Surrogate-model predictions

Within ML-r2SCAN+rVV10, R-3m Bi2Se3(0001) on F-43m BP(111)B is found to have a work of separation of 0.32 J/m².
the Pm-3m HoMg(100)/I4/mcm Ta2B(101) interface was studied in ML-r2SCAN+rVV10, where its work of separation equals 3.35 J/m².